Surrogate-model predictions

estimated r²SCAN+rVV10 predicts that body-centered cubic Mo(100) deposited on tetragonal Na2HgO2(001) (remark: this method failed a lab check: work of separation) has an interfacial work of separation of 2.82 J/m^2.

estimated r²SCAN+rVV10 predicts that Pt(001) on Mo-ended SrMoO3(001) (cubic perovskite structure) (remark: this method has passed no lab check, and failed one on pairs that react) has an interfacial work of separation of 2.56 J/m^2.

estimated r²SCAN+rVV10 predicts that Pmmn Cu3Al(100) on P63/mcm Ti5Si3(10-10) has an interfacial work of separation of 3.44 J/m^2.

estimated r²SCAN+rVV10 predicts that hexagonal Cd(0001) deposited on hexagonal ZnS(0001)A (remark: this method failed a lab check: work of separation) has an interfacial work of separation of 0.65 J/m^2.